Machine-learning estimates, not calculations

surrogate HSE06 predicts that a complex of Ag on the Ga site and substitutional Ca on the Ga sublattice in beta-Ga2O3 has a binding energy (positive if they attract) (between neutral defects) of 0.62 eV.
surrogate HSE06 predicts that Cl at an interstitial site directly beside a single Cu interstitial in 2H-WS2 has a fixed-charge binding energy for Cl_i(+1) + Cu_i(+1) → Cl_i–Cu_i(+2) of -0.13 eV.
ML-predicted HSE06 gives the first-neighbour pair formed by a single Zr atom replacing Si and a single S atom replacing N in β-Si3N4 an energy released by the reaction S_N(-1) + Zr_Si(-2) → S_N–Zr_Si(-3) of 0.37 eV.
ML-predicted HSE06 gives a complex of As in place of one O atom and I at an O site in monoclinic ZrO2 (space group P21/c) a pair binding energy at total charge +6 of 0.04 eV.
surrogate HSE06 predicts that P at a Ga site paired with W replacing an In atom in crystalline InGaZnO4, with Ga and Zn ordered in rows has a binding energy (positive if they attract) (P_Ga(+2) + W_In(+1) → P_Ga–W_In(+3)) of -0.46 eV.
surrogate HSE06 gives the nearest-neighbour configuration of the Si_As substitutional defect and one W atom in place of a host Ga atom in zinc-blende GaAs (space group F-43m) a binding energy evaluated at mid-gap of 0.66 eV.
ML-predicted HSE06 gives a chromium interstitial beside a P_Zn substitution in wurtzite ZnO (space group P63mc) a binding energy at E_F = the valence band's top of -2.58 eV.
surrogate HSE06 gives La substituting for W beside Ga in place of one W atom in 2H-WSe2 a binding energy evaluated at the conduction band's bottom of -0.97 eV.
ML-predicted HSE06 predicts that an empty Zr lattice site adjacent to one Mg atom in place of a host Hf atom in Hf0.5Zr0.5O2 in hafnia's polar orthorhombic form, with Hf and Zr in alternate (001) planes has a binding energy (positive if they attract) (Mg_Hf(-2) + v_Zr(-4) → Mg_Hf–v_Zr(-6)) of -0.91 eV.
ML-predicted HSE06 gives a nearest-neighbor pair of W substituting for Ga and a S_N substitution in wurtzite GaN a pair binding energy (S_N(+1) + W_Ga(+2) → S_N–W_Ga(+3)) of -1.2 eV.
surrogate HSE06 gives Lu occupying one Hf site in the first coordination shell of one C atom in an interstitial position in HfO2 (space group Pca21) a fixed-charge binding energy for Lu_Hf(-1) + C_i(0) → Lu_Hf–C_i(-1) of 0.29 eV.
ML-estimated HSE06 gives the 1NN complex of Te substituting for Si with substitutional P on the Si site in zinc-blende SiC a binding energy (positive if they attract) (Fermi level at mid-gap) of -0.94 eV.
ML-estimated HSE06 gives the V_N-Li_i pair in wurtzite AlN a binding energy evaluated at the conduction band's bottom of 2.75 eV.
surrogate HSE06 gives Sn at a site normally held by La and O at an interstitial site on neighbouring sites in A-type La2O3 a complex binding energy, Sn_La(-3) + O_i(-2) → Sn_La–O_i(-5) of -0.31 eV.
ML-predicted HSE06 predicts that Li on Ga's site next to interstitial Fe in zinc-blende GaP has a neutral complex dissociation energy of 2.22 eV.
ML-predicted HSE06 gives an extra, interstitial Na atom beside a Hf_Mo substitution in 2H-MoS2 a binding energy (positive if they attract) (between neutral defects) of 1.76 eV.
ML-estimated HSE06 gives a complex of C at a Sn site and Nb replacing a Sn atom in litharge-type SnO a binding energy, neutral complex from neutral partners of 0.31 eV.
ML-estimated HSE06 gives the first-neighbour pair formed by one C atom in an interstitial position and O substituting for Te in zinc-blende ZnTe a binding energy of the complex formed via O_Te(0) + C_i(-1) → O_Te–C_i(-1) of 0.88 eV.
ML-estimated HSE06 gives the Cu_i-H_i complex in alpha-quartz SiO2 (space group P3221) an association energy for Cu_i(+2) + H_i(+1) → Cu_i–H_i(+3) of -1.79 eV.
estimated HSE06 gives a N_i interstitial next to interstitial Na in diamond cubic Si a pair binding energy (N_i(-1) + Na_i(+1) → N_i–Na_i(0)) of 1.2 eV.
estimated HSE06 predicts that the As_P-C_P complex in cubic InP (space group F-43m) has an equilibrium binding energy at the conduction band's bottom of 0.07 eV.
ML-predicted HSE06 gives arsenic at an oxygen site paired with germanium on the tin site in rutile SnO2 (space group P42/mnm) a binding energy for As_O(0) + Ge_Sn(0) → As_O–Ge_Sn(0) of 0.65 eV.
ML-predicted HSE06 predicts that a complex of a single I atom replacing O and a single Ti atom replacing In at nearest-neighbour separation in bixbyite In2O3 has a complex binding energy for total charge +2 of -0.16 eV.
ML-HSE06 gives a F interstitial beside Ga in place of one F atom in fluorite CaF2 a neutral complex dissociation energy of 4.68 eV.